Surrogate-model predictions

Within estimated HSE06, the B-on-Hf substitution and Nb occupying one Hf site on neighbouring sites in monoclinic HfO2 is found to have a pair binding energy for a Fermi level at the host's own trapped hole's level of 0 eV.

Within ML-estimated HSE06, a nearest-neighbor pair of Sn substituting for Si and K replacing a Si atom in 3C-SiC (remark: shallow levels aren't counted) is found to have a thermodynamic charge transition level (-1/-2) from the valence band of 1.56 eV.

Ta on Al's site next to interstitial Cr in theta-Al2O3 was studied in surrogate HSE06, where its binding energy in the neutral charge state equals 1.3 eV.

Within ML-predicted HSE06, the N_O-Na_i pair in β-Ga2O3 (C2/m) (remark: shallow levels aren't counted) is found to have a +1/0 thermodynamic level below the CBM of 2.26 eV.

Within surrogate HSE06, Cl on N's site next to interstitial Li in wurtzite GaN is found to have a binding energy associated with Cl_N(+2) + Li_i(+1) → Cl_N–Li_i(+3) of -0.85 eV.

Substitutional Mg on the B sublattice paired with a F atom at an interstitial site in c-BN was studied in ML-predicted HSE06, where its binding energy (positive if they attract) (Mg_B(-1) + F_i(0) → Mg_B–F_i(-1)) equals 1.24 eV.

Interstitial B in charge state +3 in InGaAs2 (P-4m2) (ordered zinc-blende) was studied in estimated r2SCAN, where its hopping barrier for long-range diffusion equals 1.15 eV.

Cd on Zr's site next to Fe on Hf's site in Hf0.5Zr0.5O2 in hafnia's polar orthorhombic form, with Hf and Zr in alternate (001) planes was studied in ML-estimated HSE06 (remark: shallow levels aren't counted), where its transition level below conduction band (-4/-5) equals 0.05 eV.